Calculated results with some random noise added

BN, interstitially diffusing Be carrying total charge +2, zinc-blende; approximate r2SCAN; kinetic barrier to long-range diffusion (in all three dimensions): 1.61 eV
YF3 (Pnma), W_int carrying total charge +2, orthorhombic, unpaired electrons: 2; approximate r2SCAN; hopping barrier for long-range diffusion (along [0 1 0]): 2.29 eV
wurtzite ZnO, Pd_int, q = +1, unpaired electrons: 1; approximate HSE06; hopping barrier for long-range diffusion (within the (0 0 1) plane): 0.65 eV
HfO2 (P21/c), N migration by the vacancy mechanism, monoclinic, on O's site, paired with a vacancy of O, charge +1; approximate r2SCAN; hopping barrier for long-range diffusion (along [1 -1 0]): 2.05 eV
Ag, vacancy-mediated Ga_Ag (V_Ag partner), fcc; approximate r2SCAN; rate-limiting migration barrier (in all three dimensions): 0.44 eV
Al2O3 (C2/m), Al-site In with an adjacent Al vacancy carrying total charge -3, θ-phase; approximate r2SCAN; migration barrier (along [0 1 0]): 2.44 eV
SiGe (F-43m), Sb migration by the interstitial mechanism, ordered zinc-blende, charge +1; approximate r2SCAN (remark: In r2SCAN a form with the displaced host atom further from the guest, or the host further rearranged, lies up to 0.2 eV below the lowest compact form; In r2SCAN the search met a form with two or more host atoms on other elements' sites, 1.3 eV under the path's top); kinetic barrier to long-range diffusion (in all three dimensions): 0.6 eV
orthorhombic Si2N2O, 0 state of interstitial Ni; approximate r2SCAN; migration barrier (along [0 0 1]): 0.55 eV
wurtzite AlN, S(i)^0; approximate r2SCAN; migration barrier (in all three dimensions): 1.5 eV
CdTe, mobile interstitial N, q = +1, zinc-blende, unpaired electrons: 2; approximate HSE06; migration barrier (in all three dimensions): 0.53 eV
ZrSiO4 (I41/amd), Cl hopping via vacancies, zircon-type, on O's site, paired with a vacancy of O, charge +1; approximate r2SCAN (remark: At the highest saddle the closed shell isn't the lowest electronic state); rate-limiting migration barrier (in all three dimensions): 4.11 eV
zinc-blende GaAs, Zn atom at an interstitial site in charge state 0; approximate HSE06; hopping barrier for long-range diffusion (in all three dimensions): 1.03 eV
ZnTe (F-43m), Mg interstitial, q = +2, zinc-blende; approximate r2SCAN; diffusion barrier (in all three dimensions): 0.41 eV